Estimates from a network trained on simulations for known or invented materials (not calculations).

[ML-r2SCAN+rVV10] Ca2Sn3Se8 in P2, #3: hole mass = 1.31 m_e
[ML-r2SCAN meta-GGA] amorphous SiO2/HfO2 stack with an oxide layer whose cations are 50% barium and 50% titanium at a combined areal density of 10.9×10¹⁴ cm⁻² (remark: a learned potential made the glass; this method failed a lab check; the HfO2 is largely crystalline): threshold shift = -0.776 V